Rough figures, taken from calculations and perturbed at random

approximate HSE06 gives Ge on Al's site next to Li on Al's site in wurtzite AlN a complex binding energy with E_F at the conduction band's bottom of -0.58 eV.
approximate HSE06 predicts that the Zn_Sn substitutional defect and one Nb atom in place of a host Sn atom side by side in rutile SnO2 has a complex binding energy for total charge 0 of 1.1 eV.
approximate HSE06 predicts that a nearest-neighbor pair of the Si vacancy and Ga substituting for Si in 4H-SiC (remark: Ga_Si–v_Si can rearrange into a lower defect; v_Si can rearrange into a lower defect) has a complex binding energy for total charge -3 of -0.75 eV.
approximate HSE06 predicts that a nearest-neighbor pair of lanthanum at a hafnium site and an aluminum atom occupying a hafnium site in monoclinic HfO2 (P21/c) (remark: the host may rearrange around Al_Hf–La_Hf(0)) has a binding energy, neutral complex from neutral partners of 1.6 eV.
approximate HSE06 predicts that the V_B defect in the first coordination shell of O occupying one N site in cubic BN has a binding energy of the complex formed via O_N(+1) + v_B(0) → O_N–v_B(+1) of 1.45 eV.
approximate HSE06 gives a complex of a single C interstitial and an extra C atom between lattice sites at nearest-neighbour separation in diamond a complex binding energy with E_F at the conduction band's bottom of 4.87 eV.
approximate r2SCAN predicts that the interstitial Ni atom carrying total charge +1 in Cu2O (cuprite, unpaired electrons: 1) has a migration enthalpy (in all three dimensions) of 0.95 eV.
approximate HSE06 gives the P-on-Si substitution and Sn substituting for Si on neighbouring sites in α-quartz SiO2 (P3221) a transition level below conduction band (+1/0) of 2.88 eV.
approximate HSE06 predicts that substitutional germanium on the zirconium sublattice paired with yttrium at a zirconium site in monoclinic ZrO2 (P21/c) has a transition level for -1/-3 relative to the VBM of 3.79 eV.
approximate r2SCAN gives Ge_Ga–V_Ga pair in charge state -2 in Ga2O3 (C2/m) (β-phase) a migration energy (along [0 1 0]) of 3.28 eV.
approximate HSE06 predicts that Fe on Al's site in α-Al2O3 has a ε(0/-1) referenced to the valence band edge of 4.25 eV.
approximate r2SCAN predicts that Mg on the Zn site paired with a Zn vacancy, q = -2 in zinc-blende ZnS has a long-range migration barrier (in all three dimensions) of 1.63 eV.
approximate HSE06 gives In on Ga's site next to a vacancy of Ga in zinc-blende GaAs (remark: In_Ga–v_Ga can rearrange into a lower defect; v_Ga can rearrange into a lower defect) a neutral binding energy of 0.02 eV.
approximate HSE06 gives interstitial Sn carrying total charge 0 in Si (Fd-3m) (diamond-cubic) (remark: In r2SCAN a form with the displaced host atom further from the guest, or the host further rearranged, lies up to 0.1 eV below the lowest compact form) a hopping barrier for long-range diffusion (in all three dimensions) of 0.65 eV.
approximate HSE06 predicts that the Si_Al-V_La complex in rhombohedral LaAlO3 (R-3c) (remark: the host may rearrange around Si_Al–v_La(0)) has a complex binding energy for total charge 0 of 0.22 eV.
approximate HSE06 predicts that an Y atom occupying a Zr site beside Ti in place of one Hf atom in HfZrO4 (Pc) (an ordered alloy) has a binding energy for Ti_Hf(0) + Y_Zr(0) → Ti_Hf–Y_Zr(0) of 0.47 eV.